Estimates from a network trained on simulations for possibly hypothetical materials (not calculations)

crystal, symmetry, method, imaginary dielectric function ε_2 (interband only) at 0.5 eV
Y-Nb-Ga compound YNb₂Ga, Imma, ML-DFT-r2SCAN, 68
Au-Rh-Al compound AuRh₄Al, P3̄m1, ML-DFT-r2SCAN, 131